compound, functional, band offset VBM(KCl) − VBM(MgSe) [eV]
"KCl(110) [Fm-3m] grown on MgSe(110) [F-43m], lattice match 3", ML-r2SCAN+rVV10 with HSE06 band edges, -2.25